# A fitted model's guesses (not first-principles results)

When the (100) Rb2CdSbH surface in P21/m (from the bulk band edges) is calculated with ML-r²SCAN, the ionization energy is 2.60 eV. We ran ML-r²SCAN+U on the (001) Pd2Si(P2O7)2 surface in C2/c (from the bulk band edges) and found that its ionization energy is 7.97 eV. When the (111) Dy2CdS4 surface in Fd-3m (from the bulk band edges) is calculated with ML-HSE (remark: 4f levels left out), the ionization energy is 5.27 eV. When the (100) Ca2InSbO6 surface in P21/c (from the bulk band edges) is calculated with ML-HSE, the ionization energy is 7.65 eV. When the (10-10) Sr5B6P9H31 surface in P63/mcm (from the bulk band edges) is calculated with ML-HSE, the ionization energy is 5.46 eV. We ran ML-HSE on the (100) surface of CaMg4ZnO6 in P213 (from the bulk band edges) and found that its ionization energy is 5.50 eV. When the (11-2) BaSrMgNP surface in P21/m (from the bulk band edges) is calculated with ML-HSE, the ionization energy is 3.13 eV. When the (010) MgGeN2 surface in Pna21 (from the bulk band edges) is calculated with ML-r²SCAN, the ionization energy is 5.86 eV. We ran ML-HSE on the (010) Fe4Nb18O51 surface in C2/m (from the bulk band edges) and found that its ionization energy is 7.75 eV. We ran ML-HSE on the (101) Ba4Sr3Sn13O22 surface in Imma (from the bulk band edges) and found that its ionization energy is 4.27 eV. When the (-111) NiTa2O6 surface in P-1 (from the bulk band edges) is calculated with ML-r²SCAN+U, the ionization energy is 7.78 eV. We ran ML-r²SCAN+rVV10 on the (102) Nb2AsS10 surface in P21212 (from the bulk band edges) and found that its ionization energy is 5.55 eV. When the (110) surface of Ba2SmTaO6 in Fm-3m (from the bulk band edges) is calculated with ML-r²SCAN (remark: 4f levels left out), the ionization energy is 5.73 eV. When the (010) C12H8Cl2FeN4 surface in Pnnm (from the bulk band edges) is calculated with ML-r²SCAN+rVV10, the ionization energy is 5.06 eV. We ran ML-r²SCAN on the (10-11) Sr4Zn3F14 surface in P-62m (from the bulk band edges) and found that its ionization energy is 7.87 eV. When the (100) Bi6MgO8(SeO4)2 surface in C2 (from the bulk band edges) is calculated with ML-r²SCAN, the ionization energy is 6.28 eV. We ran ML-r²SCAN on the (010) EuMnOSe surface in Cmc21 (from the bulk band edges) and found that its ionization energy is 3.24 eV. We ran ML-r²SCAN on the (102) Sc2(HPO3)3 surface in Pnma (from the bulk band edges) and found that its ionization energy is 7.73 eV. We ran ML-r²SCAN on the (001) BaNpNiWO10 surface in P1 (from the bulk band edges) and found that its ionization energy is 5.88 eV. When the (11-1) Ag3Ge5B12As2P16 surface in C2/c (from the bulk band edges) is calculated with ML-r²SCAN+rVV10, the ionization energy is 4.93 eV. When the (100) surface of Bi2MgO6 in P42/mnm (from the bulk band edges) is calculated with ML-r²SCAN, the ionization energy is 8.11 eV. We ran ML-HSE on the (100) InAs3O6 surface in P21 (from the bulk band edges) and found that its ionization energy is 6.72 eV. We ran ML-r²SCAN on the (011) Ba2V2O7 surface in C2/c (from the bulk band edges) and found that its ionization energy is 6.78 eV. We ran ML-HSE on the (0001) KIn(SeO4)2 surface in R-3 (from the bulk band edges) and found that its ionization energy is 7.47 eV.